Machine-learning estimates, not calculations

[estimated r²SCAN+rVV10] Fm-3m NaCl(110) on Fd-3m ZnCr2O4(100): work per unit area to separate the interface into two free surfaces = 0.89 J/m²
[estimated r²SCAN+rVV10] TaSi2(10-10) on Ni3P(101): work per unit area to separate the interface into two free surfaces = 3.88 J/m²